Machine-learning estimates, not calculations

wurtzite GaN, single B atom replacing Ga adjacent to Hf at a site normally held by Ga; surrogate HSE06; binding energy with pair and constituents neutral 0.16 eV